Within ML-r²SCAN, full-Heusler Ru$_{2}$TiSi is found to have a d ln μ/d ln V of the magnetic moment μ of 4.02.

Within ML-r²SCAN+rVV10, Tl(0001) on a Hf-terminated SrHfO$_{3}$(101) substrate (remark: this method failed a lab check) is found to have a Young's contact angle of 68 degrees.

tetragonal Al1 Ba2 Mo1 O6 (I4/mmm, #139) was studied in ML-HSE, where its refractive index n equals 2.18.

Np5Pt3 (I4/mcm) was studied in ML-r²SCAN, where its unscreened Drude ħω_p equals 1.95 eV.